ML estimates for materials that may not exist (not first-principles results)

* interface of β-Al0.75In0.5Ga0.75O3 with β-Al1.5In0.5O3, coherently strained to (001)-oriented β-Al0.5In0.25Ga1.25O3: an ML model of a dielectric-dependent hybrid with spin–orbit coupling (remark: this method failed a lab check) band offset VBM(β-Al0.75In0.5Ga0.75O3) − VBM(β-Al1.5In0.5O3) 0.37 eV